Gd3O12Y5 (P1) by ML-r²SCAN -> estimated least direct gap 4.36 eV
GaIrO3 (Pca21) by ML-HSE -> estimated least direct gap 2.98 eV
FrI4K2Tl (P2/m) by ML-r²SCAN+rVV10 -> estimated least direct gap 3.83 eV
C32H28I2O6S2 (Pnma) by ML-r²SCAN+rVV10 -> estimated least direct gap 2.05 eV
LuP3O9 (P-3c1) by ML-r²SCAN -> estimated least direct gap 6.36 eV
Br6CaSr2 (C2/m) by ML-HSE -> estimated least direct gap 5.69 eV
CrGa2NaSe6 (P-1) by ML-r²SCAN+rVV10 -> estimated least direct gap 0.52 eV
Ge3N3Sb (P63mc) by ML-HSE -> estimated least direct gap 2.05 eV
ClITl (I4/mmm) by ML-r²SCAN+rVV10 -> estimated least direct gap 1.98 eV
FeSSe (P21/c) by ML-HSE -> estimated least direct gap 2.17 eV
SrNdAlGeO6 (C2/c) by ML-HSE (remark: 4f levels left out) -> estimated least direct gap 5.53 eV
Pb2S2SeSr (Immm) by ML-r²SCAN+rVV10 -> estimated least direct gap 1.48 eV
K3LiBr4 (R-3c) by ML-HSE -> estimated least direct gap 5.49 eV
As3F5O2 (Immm) by ML-r²SCAN+U -> estimated least direct gap 4.56 eV
Cl2Ge16H28O10PtS4 (P-1) by ML-r²SCAN+rVV10 -> estimated least direct gap 2.42 eV
AgCaCrTe3 (P21/m) by ML-r²SCAN+rVV10 -> estimated least direct gap 0.37 eV
F6RuSr (P-3m1) by ML-r²SCAN -> estimated least direct gap 0.66 eV
H3K4N3Zn (Imm2) by ML-HSE -> estimated least direct gap 2.37 eV
In2SeS4 (I4/m) by ML-HSEsol -> estimated least direct gap 2.77 eV
Cs3K2PuO6 (C2/m) by ML-r²SCAN -> estimated least direct gap 2.10 eV
Al2O4Sr (P63) by ML-r²SCAN+rVV10 -> estimated least direct gap 4.74 eV
ordered BeSe0.2S0.8 (P3m1) by ML-HSE -> estimated least direct gap 4.37 eV
AsCsNiO4 (Pna21) by ML-HSE -> estimated least direct gap 4.62 eV
Sr2Sc2TiTlS9 (P-1) by ML-r²SCAN+rVV10 -> estimated least direct gap 0.72 eV